Estimates, from a fitted model

Columns: ML-estimated refractive index; ML-estimated electronic dielectric constant
MgSr3Ge2O8: 1.8, 3.2
MoBaO6S: 1.8, 3.5
Al2Si3Fe3Te12: 3.5, 11
Zr0.9Sn0.1O2: 2.2, 4.7
Na2Ca2S3O12: 1.5, 2.5
PdFeRb2KBr8: 2.0, 3.9
FeRb3C6N6: 1.6, 2.6
Pb0.15Sn0.85Br3.23: 2.1, 4.1
ZnRbCl3: 1.6, 2.6
ReNO4F4: 1.6, 2.7
BBrO: 1.6, 2.7
Ga2Fe3Si3O12: 1.9, 3.4
AlVO3: 2.1, 4.3
As5Ga3Tm2: 3.8, 13
Sc0.03Al0.97N [P63mc, hexagonal]: 2.1, 4.2
Zn0.91Ca0.04Co0.03Fe0.04Al1.63Gd0.36O4: 1.8, 3.3
Rb2SrBr4H4O2: 1.6, 2.7
Nb4PbO11: 2.5, 6.0
HfSTe: 3.3, 10
Ca3MnAsCO7: 1.8, 3.2
CdI: 2.5, 5.9
Cu0.12Ag1.88Mg3S4: 2.3, 5.1
Li2PdCl6: 2.1, 4.1
SnNdInO4: 2.3, 5.0
F2: 1.4, 2.2
Sr2Y2Ge4O13: 1.8, 3.2
Al5Mg8O15F: 1.7, 2.8
PbZnO3: 2.4, 5.5
NaSrCl3: 1.6, 2.6
Mo0.85W0.15O2: 2.7, 7.3
Rb3AsO4: 1.6, 2.5
Sr2CdWSe6: 2.9, 7.3